Estimated by a model fitted to DFT

Crystal; Symmetry; Case; Functional; Remark; Result
monoclinic ZrO2; P21/c; interstitial Cl next to interstitial Li; estimated HSE06; shallow levels aren't counted; triple donor level (2+/3+) above E_v 0.33 eV
θ-Al₂O₃; C2/m; defect pair of La at the Al position and Lu at the Al position; ML-predicted HSE06; shallow levels aren't counted; double donor level (+/2+) above E_v 0.18 eV
cubic Y₂O₃; Ia-3; defect pair of Ba at the Y position and a Cl interstitial defect; ML-HSE06; shallow levels aren't counted; acceptor level (−/0) above E_v 2.32 eV
diamond (C); -; defect pair of substitutional Cl and substitutional Ti; surrogate HSE06; shallow levels aren't counted; double donor level (+/2+) above E_v 1.93 eV